## glassy Ni37Ta22B41 (at.%)
ML-r²SCAN results
remark: a learned potential made the glass
mass density: 10.74 g/cm³

## amorphous Ti62La38 oxide
ML-r²SCAN+rVV10 results
remark: a learned potential made the glass
mass density: 5.00 g/cm³

## non-crystalline Cu60La32Ni8 (at.%)
ML-r²SCAN results
remark: a learned potential made the glass
mass density: 7.39 g/cm³

## glassy Sb10Se11S79 (at.%)
ML-r²SCAN+rVV10 results
remark: a learned potential made the glass
mass density: 2.74 g/cm³

## glassy Ge17As6Se36S41 (at.%)
ML-r²SCAN+rVV10 results
remark: a learned potential made the glass
mass density: 3.32 g/cm³

## glassy As44Te18Se23S15 (at.%)
ML-r²SCAN+rVV10 results
remark: a learned potential made the glass
mass density: 4.47 g/cm³

## amorphous Mg17Sb12Te66Se5
ML-r²SCAN+rVV10 results
remark: a learned potential made the glass
mass density: 5.37 g/cm³

## glassy Ge21Sb31Se37S11 (at.%)
ML-r²SCAN+rVV10 results
remark: a learned potential made the glass
mass density: 4.91 g/cm³

## amorphous Ba28Sb13Te59
ML-r²SCAN+rVV10 results
remark: a learned potential made the glass
mass density: 5.47 g/cm³

## glassy W43Ge17Te40 (at.%)
ML-r²SCAN+rVV10 results
remark: a learned potential made the glass
mass density: 9.78 g/cm³

## amorphous Si51B32Al17 oxide
ML-r²SCAN+rVV10 results
remark: a learned potential made the glass
mass density: 2.16 g/cm³

## glassy Si17Se25S58 (at.%)
ML-r²SCAN+rVV10 results
remark: a learned potential made the glass
mass density: 2.52 g/cm³

## glassy (P2O5)0.425(SiO2)0.403(Y2O3)0.067(HfO2)0.104
ML-r²SCAN+rVV10 results
remark: a learned potential made the glass
mass density: 2.98 g/cm³

## glassy (HfO2)0.87(Ta2O5)0.13
ML-r²SCAN+rVV10 results
remark: a learned potential made the glass
mass density: 9.16 g/cm³

## amorphous Sb23As6Se71
ML-r²SCAN+rVV10 results
remark: a learned potential made the glass
mass density: 4.90 g/cm³

## glassy Si0.92Ta0.08O0.63N0.94
ML-r²SCAN+rVV10 results
remark: a learned potential made the glass
mass density: 3.45 g/cm³